Estimates for ideal, clean interfaces

ML-estimated r²SCAN+rVV10 gives a monoclinic MoO2(100)/MoP(0001) junction a work of separation W_sep of 3.12 J/m2.
ML-estimated r²SCAN+rVV10 gives an Yb(100)/LiO(10-10) junction (remark: this method failed a lab check: work of separation) a work of separation W_sep of 4.49 J/m2.